These calculated values have been blurred a little, so none is exact

cubic In$_{2}$O$_{3}$ (Ia-3), Co interstitial migration, bixbyite, q=+3 by approximate HSE06 (remark: At the highest saddle the closed shell isn't the lowest electronic state; If the spin changes on the way, to 2 unpaired electrons, the barrier in r2SCAN in the smaller cell could be as low as 1.27 eV; If the spin changes on the way, to 4 unpaired electrons, the barrier in r2SCAN could be as low as 1.04 eV; If the spin changes on the way, to 4 unpaired electrons, the barrier in HSE06 could be as low as 0.83 eV) → 3D migration barrier 1.07 eV
rhombohedral Al$_{2}$O$_{3}$ (R-3c), Pt interstitial migration, corundum, q=+2, unpaired electrons: 2 by approximate r²SCAN (remark: If the spin changes on the way, to 0 unpaired electrons, the barrier in r2SCAN could be as low as 1.50 eV; If the spin changes on the way, to 0 unpaired electrons, the barrier in HSE06 could be as low as 1.47 eV) → 3D migration barrier 2.55 eV
cubic BN (F-43m), C interstitial migration, zinc-blende, q=+2 by approximate r²SCAN → 3D migration barrier 1.58 eV
tetragonal TiO$_{2}$ (I4$_{1}$/amd), As interstitial migration, anatase, q=+5 by approximate r²SCAN → 3D migration barrier 1.35 eV
AlAs, B interstitial migration, q=-1 by approximate r²SCAN → 3D migration barrier 0.75 eV
Si (Fd-3m), O migration by the interstitial mechanism, diamond-cubic, charge 0 by approximate HSE06 (remark: At the highest saddle the closed shell isn't the lowest electronic state) → 3D migration barrier 2.49 eV
SnO2 (P42/mnm), S migration by the interstitial mechanism, rutile, charge +2 by approximate r²SCAN → migration energy (E$_{m}$) parallel to [0 0 1] 1.62 eV
InP, Au interstitial migration, q=+1 by approximate r²SCAN → 3D migration barrier 1.17 eV
GaN, Pd interstitial migration, q=+2, unpaired electrons: 2 by approximate r²SCAN (remark: If the spin changes on the way, to 0 unpaired electrons, the barrier in r2SCAN could be as low as 0.41 eV; If the spin changes on the way, to 0 unpaired electrons, the barrier in HSE06 could be as low as 0.44 eV) → migration energy in the (0 0 1) plane 0.54 eV
C (Fd-3m), Na migration by the interstitial mechanism, diamond-cubic, charge +1 by approximate r²SCAN → 3D migration barrier 2.26 eV